Estimated by a model fitted to DFT

I4/mcm V5Si3(101) on top of Im-3m Na(110)
functional: ML-estimated r2SCAN+rVV10
work of separation: 1.39 J/m^2

Pnma Co2Si(100) on top of Pm-3m Cu3Au(110)
functional: ML-estimated r2SCAN+rVV10
work of separation: 3.89 J/m^2

Im-3m Ta(110) on top of I4/mcm Zr2Ni(211)
functional: ML-estimated r2SCAN+rVV10
work of separation: 4.21 J/m^2

Fm-3m Co2MnGe(111) on top of P63/mmc Ta2AlC(0001)
functional: ML-estimated r2SCAN+rVV10
work of separation: 5.38 J/m^2

film of Na(110) on CuAl2-structured Ta2Si(112)
functional: ML-estimated r2SCAN+rVV10
remark: this method has passed no lab check, and failed one on pairs that react
work of separation: 1.39 J/m^2

Fm-3m Cu(100) on P-31c Ti6O(10-10)
functional: ML-estimated r2SCAN+rVV10
work of separation: 3.53 J/m^2

P63/m Nb3S4(11-20) on top of Fm-3m BaSe(100)
functional: ML-estimated r2SCAN+rVV10
remark: this method failed a lab check: work of separation
work of separation: 0.44 J/m^2

P63/mmc Co(0001) on top of P312 SrGeTeO6(11-22)
functional: ML-estimated r2SCAN+rVV10
remark: this method failed a lab check: work of separation
work of separation: 1.83 J/m^2

I41/amd Sn(110) on top of P63/mmc MoS2(0001)
functional: ML-estimated r2SCAN+rVV10
remark: this method failed a lab check: work of separation
work of separation: 0.4 J/m^2

Pnma SrRuO3(100) on Pbam Bi2Al4O9(100)
functional: ML-estimated r2SCAN+rVV10
remark: this method failed a lab check: work of separation
work of separation: 1.97 J/m^2

P63/mmc Mg(10-10) on top of Pm-3m HfRu(100)
functional: ML-estimated r2SCAN+rVV10
work of separation: 3.58 J/m^2

P63/mmc Ti(0001) on top of P63/mcm Zr5Si3(10-10)
functional: ML-estimated r2SCAN+rVV10
work of separation: 4.16 J/m^2

Fm-3m Ca(100) on F-43m InAs(110)
functional: ML-estimated r2SCAN+rVV10
remark: this method failed a lab check: work of separation
work of separation: 1.66 J/m^2

Fm-3m Yb(111) on top of Pnma SrCO3(100)
functional: ML-estimated r2SCAN+rVV10
remark: this method failed a lab check: work of separation
work of separation: 0.89 J/m^2

Fm-3m InTe(100) on top of Fmmm Rb2P3(111)
functional: ML-estimated r2SCAN+rVV10
remark: this method failed a lab check: work of separation
work of separation: 0.48 J/m^2

R-3m PtTe(0001) on top of Pm-3m Ni3Ge(110)
functional: ML-estimated r2SCAN+rVV10
work of separation: 2.26 J/m^2

Pm-3m TiRe(111) on top of Pna21 ZnGeN2(010)
functional: ML-estimated r2SCAN+rVV10
remark: this method failed a lab check: work of separation
work of separation: 3.68 J/m^2

Pm-3n Nb3Sn(110) on Pnnm CaBr2(110)
functional: ML-estimated r2SCAN+rVV10
remark: this method failed a lab check: work of separation
work of separation: 0.82 J/m^2

Pm-3n V3Si(100) on top of I4/mmm Mn2Au(103)
functional: ML-estimated r2SCAN+rVV10
work of separation: 3.32 J/m^2

P63mc InN(10-10) on top of P21/c La2SiO5(100)
functional: ML-estimated r2SCAN+rVV10
work of separation: 1.15 J/m^2

Fm-3m NaCl(100) on top of P4/nmm BaHCl(001)
functional: ML-estimated r2SCAN+rVV10
work of separation: 0.21 J/m^2

I-4 Ni3P(110) on top of I-42m Cu2HgSiTe4(001)
functional: ML-estimated r2SCAN+rVV10
remark: this method failed a lab check: work of separation
work of separation: 1.12 J/m^2

Im-3m Na(100) on top of Fm-3m LiI(100)
functional: ML-estimated r2SCAN+rVV10
remark: this method failed a lab check: work of separation
work of separation: 0.28 J/m^2

Fm-3m TbTe(100) on top of Fm-3m YSb(100)
functional: ML-estimated r2SCAN+rVV10
work of separation: 1.13 J/m^2

P42/mnm CrO2(101) on Pm-3m YbIn(111)
functional: ML-estimated r2SCAN+rVV10
work of separation: 2.65 J/m^2

Pm-3m SrTl(100) on top of Pm-3m LiTl(110)
functional: ML-estimated r2SCAN+rVV10
work of separation: 1.17 J/m^2

P63mc CdSe(10-10) on top of Cmcm KCuO2(010)
functional: ML-estimated r2SCAN+rVV10
work of separation: 0.2 J/m^2

I4/mcm RbN3(001) on top of P4/nmm ThOS(001)
functional: ML-estimated r2SCAN+rVV10
work of separation: 0.58 J/m^2

film of Pb(001) on spinel-structured MgAl2O4(001)
functional: ML-estimated r2SCAN+rVV10
remark: this method failed a lab check: a work of adhesion's change between two substrates
work of separation: 0.36 J/m^2

I4/mcm Hf2Ge(211) on R-3m LiRhO2(10-14)
functional: ML-estimated r2SCAN+rVV10
remark: this method failed a lab check: work of separation
work of separation: 3.27 J/m^2

Fm-3m VH2(111) on I-42d AgGaTe2(110)
functional: ML-estimated r2SCAN+rVV10
remark: this method failed a lab check: work of separation
work of separation: 0.62 J/m^2

Cmc21 MoP2(111) on top of P63/m Nb3Se4(10-10)
functional: ML-estimated r2SCAN+rVV10
work of separation: 1.53 J/m^2